Crystal & Space group & Method & Longitudinal wave velocity [km/s] \\
\hline
orthorhombic Bi2MnRh2 & Pmmn & ML-r2SCAN & 3.64 \\
C15H10CsSeO4 & P21 & ML-r²SCAN+rVV10 & 3.06 \\
rhombohedral Ge6Nb5Sc & R3m & ML-r2SCAN & 5.79 \\
orthorhombic Ni3S2Te2Ti & Cmm2 & ML-r2SCAN & 3.48 \\
Co4ZrC4 & I4/m & ML-r2SCAN & 7.38 \\
tetragonal Nb2ScSn2 & P4/mbm & ML-r2SCAN & 5.37 \\
tetragonal AgPd5Si & P4/mmm & ML-r2SCAN & 4.67 \\
C5H4O3N2 & Cmc21 & ML-r2SCAN & 4.46 \\
hexagonal In4MgScZn2 & P63mc & ML-r2SCAN & 3.66 \\
monoclinic Ag9Cs3Fe2P2Se8 & C2/m & ML-r2SCAN & 2.80 \\
orthorhombic GeHgSe & Cmme & ML-r²SCAN+rVV10 & 2.39 \\
monoclinic CaY5 & Cm & ML-r2SCAN & 4.22 \\
cubic CaF3Li & Pm-3m & ML-r2SCAN & 6.82 \\
tetragonal Ga2NiRh4Zr & P4/mmm & ML-r2SCAN & 5.52 \\
rhombohedral Nb3Si4W & R-3c & ML-r2SCAN & 6.88 \\
TiTe2 & Fd-3m & ML-r2SCAN & 3.40 \\
triclinic AgKO8S2 & P-1 & ML-r2SCAN & 3.66 \\
orthorhombic BaCu2Te3 & Cmcm & ML-r2SCAN & 2.99 \\
orthorhombic BaBi3In3 & Immm & ML-r²SCAN+rVV10 & 2.54 \\
tetragonal Gd3OTi & P4/mmm & ML-r2SCAN & 3.89 \\
tetragonal CuGa2NiY & I-4m2 & ML-r2SCAN & 4.70 \\
orthorhombic Be3Ge4S6Se & Pbam & ML-r²SCAN+rVV10 & 4.85 \\
tetragonal Hf2Ru3Sc & P4/mmm & ML-r2SCAN & 5.23 \\
monoclinic BHg2Te4 & P21/c & ML-r²SCAN+rVV10 & 2.40 \\